# Learned estimates of DFT results (not first-principles results)

Formula & Space group & Case & Method & Remark & Result \\
\hline
Y6Sb2Sn3Te & C2/m & - & ML-r2SCAN+rVV10 & - & C66 29.5 GPa \\
CdGaON & Pca21 & Cl on O's site & ML-HSE06 & further charges may be stable & trap depth Ec − Et (0/+) 0.03 eV \\
hafnium yttrium tantalum oxide (Hf2YTaO6) & P2_1/c & (011) face, from the bulk band edges & ML-HSE06 & - & EA 2.07 eV \\
Ti2MnZnIn3Co4Ir & F-43m & - & ML-r2SCAN & - & unscreened Drude plasma frequency ħω_p 2.60 eV \\